Predictions of a model fitted to DFT for materials that may not exist.

Calculations on Sc2Pd3Ag3 (P63/mmc) with ML-DFT-r2SCAN yield a real permittivity ε′ at 633 nm of 3.1.